Predictions of a model fitted to DFT for possibly hypothetical materials (not simulated directly).

[ML-r2SCAN] non-crystalline Fe26As41Se33 (at.%) (remark: a learned potential made the glass): total dielectric constant (electronic + ionic) = 16